Compound  Space group  System  Method  Result
AgSr8P5  #82  temperature: 300  ML-r2SCAN+rVV10  lattice contribution to the thermal conductivity at 300 K (directional average, single isotope per element, r2SCAN + BTE) 1.5 W/(m·K)
SrKSb3Si2O13  #14  temperature: 300  ML-r2SCAN+rVV10  lattice contribution to the thermal conductivity at 300 K (directional average, single isotope per element, r2SCAN + BTE) 2.4 W/(m·K)
GaMgON  #26  at 300 K  ML-DFT (r2SCAN)  isotopically pure lattice thermal conductivity 63 W/(m·K)
CdHfTeO6  Pmmm  -  ML-DFT (r2SCAN)  lattice contribution to the thermal conductivity at 300 K (directional average, single isotope per element, r2SCAN + BTE) 6 W/(m·K)
AlO(OH)  P21/m  at 300 K  ML-DFT (r2SCAN)  isotopically pure lattice thermal conductivity 28 W/(m·K)
CrLaBi2O6  #146  at 300 K  ML-r2SCAN+U  isotopically pure lattice thermal conductivity 2.1 W/(m·K)
Sn5ZrSr4O16  #8  -  ML-DFT (r2SCAN)  lattice contribution to the thermal conductivity at 300 K (directional average, single isotope per element, r2SCAN + BTE) 6 W/(m·K)
Nd2Pt2O7  Fd-3m  -  ML-DFT (r2SCAN)  lattice contribution to the thermal conductivity at 300 K (directional average, single isotope per element, r2SCAN + BTE) 15 W/(m·K)
Ca10TeS7O2  #15  -  ML-DFT (r2SCAN)  lattice contribution to the thermal conductivity at 300 K (directional average, single isotope per element, r2SCAN + BTE) 4 W/(m·K)
Ni2ZnO4  #88  at 300 K  ML-r2SCAN+U  isotopically pure lattice thermal conductivity 24 W/(m·K)
Ba7CaY7LuF40  P-1  at 300 K  ML-DFT (r2SCAN)  isotopically pure lattice thermal conductivity 1.4 W/(m·K)
Zn22Ga2Pt3O31  P-1  temperature: 300  ML-DFT (r2SCAN)  lattice contribution to the thermal conductivity at 300 K (directional average, single isotope per element, r2SCAN + BTE) 9 W/(m·K)